The numbers that follow are not calculations or measurements: all are machine-learned estimates of what the specified method would give. Some random noise has been added.

Within estimated r2SCAN meta-GGA, the solute segregation energy (energy with the dopant at its preferred interface site less that with it in the semiconductor) for one sodium atom in an interstitial position located at the SiGe(100)/HfGe (FeB type) boundary (remark: an idealized interface) comes to -1.76 eV.
The short answer is that the estimated HSE06 hybrid DFT pairing energy for neutral defects (energy cost of separating the pair) for Mn on Si's site next to interstitial Ni in zinc-blende SiGe (F-43m, an ordered alloy) is 1.7 eV.
The predicted minimum segregation energy (interface minus semiconductor interior, at the most favourable site) for an interface between Ni$_{3}$Ge and silicon(111) containing one iron atom in an interstitial position (remark: an idealized interface), using estimated r2SCAN meta-GGA, is about -1.85 eV.
Estimated HSE06 hybrid DFT binding energy (positive if they attract) (between neutral defects) for a manganese–chromium defect pair (Mn_{Sn}–Cr_{Sn}) in α-tin(II) oxide (P4/nmm): about 1.05 eV.
The estimated HSE06 hybrid DFT prediction for the complex binding energy for neutral pair from neutral constituents (positive if bound) of a pair made of a phosphorus-for-zirconium substitution and interstitial sodium in monoclinic O2Zr is 1.9 eV.
Property: segregation energy (negative when the best interface site is more stable than a site inside the semiconductor); system: nickel at an interstitial site at the interface that germanium(110) forms with zirconium disilicide (C49) (remark: an idealized interface); estimated r2SCAN meta-GGA value: -2.70 eV.
The estimated r2SCAN meta-GGA value of the segregation energy (dopant energy at the best interface site minus that inside the semiconductor) for the gallium-on-Ge substitution at the plane of contact between trinickel silicide (Cu3Au type) and germanium(100) (remark: an idealized interface) is -0.43 eV.
Density functional theory with estimated r2SCAN meta-GGA puts the relaxed work of adhesion for bismuth(0001) on silica(110) (rutile type) with a sheet density of 8.7e14 silicon atoms per cm² where the two meet (remark: not checked against measurements) at about 0.5 J/m2.
Result for the C_O-Cr_Ge associate in rutile germania, estimated HSE06 hybrid DFT level, pairing energy (positive = bound) for neutral defects: 1.1 eV.
Using estimated r2SCAN meta-GGA, we find that the work of separation (relaxed, with the impurity staying on whichever surface gives the lower energy) for silver(001) on Ta-terminated 211 MAX-type Ta$_{2}$AlC(0001) with 1.0e15 chlorine atoms per square centimetre where the two meet (remark: not checked against measurements) is 0.1 J/m2.
